* ZrNi<sub>4</sub>Ru (space group F-43m): ML-r²SCAN magnon bandwidth 598 meV
* LaCr(AsO<sub>4</sub>)<sub>2</sub> (space group C2/m), at 300 K: ML-r2SCAN+U lattice thermal conductivity (c) 2.27 W/(m K)
* Rb<sub>3</sub>Be<sub>2</sub>F<sub>8</sub> (space group R-3m): ML-r²SCAN universal anisotropy index 0.59
* La<sub>4</sub>P<sub>4</sub>PtRh<sub>2</sub>Au (space group P3m1): ML-r²SCAN elastic constant (C44) 41.7 GPa